Machine-learning estimates, not calculations

| Crystal | System | Theory | Result |
|---|---|---|---|
| orthorhombic Si2N2O | complex of one O atom in place of a host N atom and the Be interstitial at nearest-neighbour separation | ML-predicted HSE06 | E_B (neutral) 2.1 eV |
| monoclinic HfO2 | aluminum in place of one hafnium atom next to a sodium interstitial | surrogate HSE06 | association energy for Al_Hf(0) + Na_i(+1) → Al_Hf–Na_i(+1) 0.84 eV |